| Formula | Space group | Method | Formation energy from the elements [eV/atom] |
|---|---|---|---|
| AlSiO<sub>4</sub> | Cmcm, orthorhombic | ML-r2SCAN+U | -2.80 |